Surrogate-model predictions for known or invented materials

Within ML-HSE06, La2Am2O5(O2) [P-3m1] is found to have a predicted band gap of 1.32 eV.

Sc4N2Te3 [Pnna, #52] was studied in ML-HSE06, where its predicted band gap equals 1.37 eV.

Within ML-HSE06, Cs3Zn3Si3Sn3Ge3As11 [I-4, #82] is found to have a predicted band gap of 1.05 eV.

Within ML-HSE06, BaCaMg2Ta2N6 [Pmmn] is found to have a predicted band gap of 2.05 eV.

Within ML-HSE06, SnGe5Si [C2, #5] is found to have a predicted band gap of 0.81 eV.

Within ML-HSE06, SrMgGe8Pb10O30 [P1, #1] is found to have a predicted band gap of 3.30 eV.

Sr2In6PdO7 [P2_1/m, #11] was studied in ML-HSE06, where its predicted band gap equals 1.58 eV.

CuAuIn2Se4 [I-42m, #121] was studied in ML-HSE06, where its predicted band gap equals 0.15 eV.

Within ML-HSE06, Ag5InGe2 [I4/mmm, #139] is found to have a predicted band gap of 0.00 eV.

Within ML-G0W0 with spin-orbit coupling, Cu2MgGeO4 [C2/m, #12] is found to have a predicted band gap of 2.47 eV.

AgCdOCl [P-4m2, #115] was studied in ML-HSE06+D3, where its predicted band gap equals 1.48 eV.

Y6CoS4 [Cmcm] was studied in ML-HSE06, where its predicted band gap equals 0.00 eV.

K4Po11Sb4Te13Pd2 [Cmc2_1, #36] was studied in ML-HSE06, where its predicted band gap equals 0.50 eV.

Within ML-HSE06, K2ThTlRu2O6 [P-1, #2] is found to have a predicted band gap of 1.56 eV.

Within ML-HSE06, HgCr2Se4 [C2/m] is found to have a predicted band gap of 0.59 eV.

RbGdMnHgS4 [Cmcm, #63] was studied in ML-HSE06, where its predicted band gap equals 2.47 eV.